Formula	Symmetry	Theory	Intensity of the strongest IR band [km/mol]
cadmium metaarsenate (CdAs₂O₆)	C2/c, #15	ML-r2SCAN meta-GGA	1001
strontium hexafluoroplumbate(IV) (SrPbF₆)	Fm3̄m, #225	ML-r²SCAN and HSE06	1183
Al6 Ba4 O12 S1	I4̄3m, #217	ML-r2SCAN meta-GGA	6932
F1 Ge1 H1 Se1	C2, #5	ML-r2SCAN meta-GGA	596
Sb3 Sc1 Te6	Pm, #6	ML-r²SCAN+rVV10 and r²SCAN	1034
ZnFe2(P2O7)2	P21/c	ML-r²SCAN+U and HSE06	3177
Ba5Bi2O10	Cc	ML-r2SCAN meta-GGA	1062
Fe2 O6 V1 W1	C2/m, #12	ML-r²SCAN+U and HSE06	1714
Ba6 S1 Se3 Te2	C2/m, #12	ML-r²SCAN+rVV10 and r²SCAN	496
K2PaF7	C2/c	ML-r2SCAN meta-GGA	525
Zn8Si2Ge4As2S15	P-1	ML-r2SCAN meta-GGA	1100
Ba1 Bi1 K1 O6 Te1	R3, #146	ML-PBEsol+U	2563
F1 K1 Ni1 S1	P2₁2₁2₁, #19	ML-r2SCAN meta-GGA	140
Cu1 F6 Mg2	P4₂/mnm, #136	ML-r²SCAN and HSE06	712
Mg3Pa2Mn4Te2O16	R3	ML-r²SCAN+U and HSE06	3439
Rb2Zn3Te4	Ibam	ML-r2SCAN meta-GGA	258
Rb3Ir(CN)6	P21/c	ML-r2SCAN meta-GGA	400
Mg3 O12 Se2 Te2	Cm, #8	ML-r2SCAN meta-GGA	1328
Sr2Na2ZnO2Se2	I4/mmm	ML-r2SCAN meta-GGA	1093
BaSr(SO4)2	P-3m1	ML-r2SCAN meta-GGA	4239
CsNaS	P4/nmm	ML-r²SCAN+rVV10 and r²SCAN	332
Mg3 O6 Rh1 Y1	R3̄c, #167	ML-r2SCAN meta-GGA	1585
Ca1 Mg1 P2 Sr1	Cm, #8	ML-r²SCAN+rVV10 and r²SCAN	481
As1 Co5 O13 P2	Cm, #8	ML-PBEsol+U	2082